Estimated by a model fitted to DFT

A complex of a W atom occupying an Al site and a C interstitial in alpha-Al2O3 (R-3c) was studied in surrogate HSE06 (remark: shallow levels aren't counted), where its transition level above valence band (+2/+1) equals 3.17 eV. Within ML-estimated HSE06, Br on O's site next to F on O's site in monoclinic HfO2 (remark: shallow levels aren't counted) is found to have a position of the +2/0 level above the VBM of 4.91 eV.